Estimates, from a fitted model

# ML-estimated formation enthalpy [eV atom⁻¹]; ML-estimated volume per atom [Å³]
Li₄S₅U (space group I4/m) = -1.5 18.7
O₉PuSr₃Zr₂ = -3.6 14.4